{"formula": "Pm3̄n V₃Sb(100) on Pnma CaZrO₃(010)", "xc": "ML-r²SCAN+rVV10 with HSE06 band edges", "remark": "this method failed a lab check", "barrier height Φ_Bn [eV]": 1.63}